Estimated by a model fitted to DFT

At the ML-predicted HSE06 level, silicon-site bromine neighboring an interstitial nitrogen atom in 4H-SiC in No. 186 shows an Eb (energy cost of separating the pair) for Br_Si[-] + N_i[-] ⇌ (Br_Si-N_i)[2-] of 0.95 eV.